Approximate values from a learned model for possibly hypothetical materials.

[ML-r²SCAN with HSE06 band edges] TiO2 in Pbcn, Rh on Ti's site (remark: further charges may be stable): transition level above valence band (+1/0) = 1.34 eV
[ML-r²SCAN with HSE06 band edges] Cu₂BeSiS₄ in I-42m, P_{Si} (remark: further charges may be stable): transition level above valence band (+1/0) = 1.21 eV
[ML-HSE06 hybrid DFT] BiScTe3 in P21/m, Bi on Te's site (remark: further charges may be stable): transition level above valence band (+1/0) = 0.10 eV
[ML-HSE06 hybrid DFT] GeO₂ in Pbcn, Sb_{Ge} (remark: further charges may be stable): transition level above valence band (+1/0) = 4.02 eV
[ML-HSE06 hybrid DFT] Y5O2NS4 in C2/m, Pt on S's site (remark: further charges may be stable): transition level above valence band (+1/0) = 1.16 eV
[ML-HSE06 hybrid DFT] SiC in P63mc, Si on C's site (remark: further charges may be stable): transition level above valence band (+1/0) = 0.30 eV
[ML-HSE06 hybrid DFT] AuAsO₄ in C2/c, Co_{As} (remark: further charges may be stable): transition level above valence band (+1/0) = 0.17 eV
[ML-DD-RSH-CAM] Cd₃(AsO₄)₂ in P2₁/c, S_{As} (remark: further charges may be stable): transition level above valence band (+1/0) = 5.24 eV